Machine-learned estimates follow: all values approximate what the named method would give, and none is a calculation or measurement. Some random noise has been added.

The table lists the ML-estimated HSE06 neutral-state binding energy for germanium with one Al atom in an interstitial position sitting right next to the Cl interstitial as 0.28 eV.
Our ML-estimated HSE06 estimate of the total binding energy (energy released on assembling the neutral cluster from isolated neutral defects) for a vacant site bordered by one B and three Sn in substitutional positions in germanium is about 1.5 eV.
For one W atom in an interstitial position trapped by the vacancy-centred Bi2V cluster in germanium, the capture energy (drop in energy on adding one neutral interstitial to the neutral cluster) at the ML-estimated HSE06 level of theory is 2.2 eV.
The short answer is that the ML-estimated HSE06 binding energy (cost of moving the two defects far apart, all species neutral) for a defect pair in Ge (Fd-3m) with a single F atom replacing Ge next to substitutional vanadium is 1.9 eV.
Q: What is the ML-estimated HSE06 neutral binding energy (referenced to the two isolated neutral defects, positive if pairing is favoured) for SiGe with Co occupying one Si site sitting right next to a single La atom replacing Ge? A: 1.5 eV.
Question: For a single Ag interstitial trapped by the dopant-decorated vacancy Se3V in Ge (Fd-3m), what is the trapping energy (energy released when the neutral cluster binds one more neutral interstitial) in ML-estimated HSE06? Answer: 2.5 eV.
